Sc3Ge4(20-1) surface in C2/m, no. 12 / ML-r²SCAN+rVV10 / γ_surf 1.16 J/m^2